Estimates, from a fitted model

ML-estimated band gap [eV]
GaAs0.92Bi0.08 is 0.93
BaNa2SiSe4 is 3.30
C0.97N0.03 is 2.63
GaMo3.93W0.07Se8 is 0.55
TaNa3Se4 is 2.51
P4Sn4Co is 0.60
La2Cl3O is 3.08
monoclinic K2NaIn3S6 [C2/c, no. 15] is 2.93